Machine-learning estimates, not calculations

{"compound": "tetragonal SrTiO3", "system": "F-on-O substitution as a nearest neighbour of Be substituting for Sr", "method": "ML-predicted HSE06", "remark": "shallow levels aren't counted", "+2/+1 transition level relative to the CBM (downward) [eV]": 2.96}